Output of a DFT surrogate for possibly hypothetical materials (not simulated directly):

InxGa1−xSb (x = 0.1875)/Hg0.25Cd0.3125Zn0.4375S on a (110) InAs substrate | ML-HSE06+SOC | estimated energy gap of Hg0.25Cd0.3125Zn0.4375S 0.91 eV
Na6HfZr2I15Br3 in I4mm | ML-r2SCAN+rVV10 shifted to the HSE06 gap | estimated E_onset − Eg 0.170 eV